Properties predicted by machine learning (not simulated directly):

compound & space group & theory & result \\
\hline
LiScSi2O6 & P21/c & ML-r2SCAN & estimated band gap volume deformation potential -3.2 eV \\
Br2 La1 Se2 Y1 & #25 & ML-r2SCAN+rVV10 & estimated minimum direct energy gap 2.5 eV \\